Estimated by a model fitted to DFT

* 4H-SiC (P63mc, #186), vacancy-assisted diffusion of substitutional S on Si sites, q=0: ML-r2SCAN migration barrier 5.17 eV